Approximate values: calculated results with some random noise added.

Method: approximate DFT (r2SCAN); property: total energy with the impurity replacing In in the fourth atomic layer of In0.5Ga0.5P minus that with it at the main interface site; structure: zinc incorporated on aluminum, gallium or indium sites at the interface between In0.5Al0.5P and the In0.5Ga0.5P(001) substrate (1.55×10¹⁴ atoms/cm²); value: about 0.09 eV.
The approximate PBE0 value of the (-1/+1) CTL above the VBM for Sn on Ga's site next to a vacancy of In in InGaZnO4 (P2/m, an ordered alloy) (remark: the host may rearrange around Sn_Ga–v_In(+1); Sn_Ga–v_In(-1) can rearrange into a lower defect; Sn_Ga–v_In can rearrange into a lower defect) is about 1.90 eV.
The entry for the WTeSe/W0.75Mo0.25Se2 vdW heterojunction (remark: this method failed a lab check: barrier for holes) records the approximate r2SCAN+rVV10 with HSE06 band edges hole barrier from Mo0.25W0.75Se2 into WTeSe as about -0.18 eV.
The approximate hybrid DFT (HSE06) functional places the interfacial segregation energy relative to bulk GaAs for interfacial Sc occupying Ga or In lattice sites in the In0.25Ga0.75As/GaAs(001) heterostructure (1.56×10¹⁴ atoms/cm²) at -0.26 eV.
